Estimated by a model fitted to DFT

| compound | method | work of separation W<sub>sep</sub> [J/m²] |
|---|---|---|
| Fm-3m KCl(100) on Fm-3m BaO(100) | ML-estimated r2SCAN+rVV10 | 0.26 |